Rough figures, taken from calculations and perturbed at random

alpha-alumina (space group No. 167), La_Al-La_Al complex
functional: approximate HSE06
transition level ε(2+/+) measured from the VBM: 0.9 eV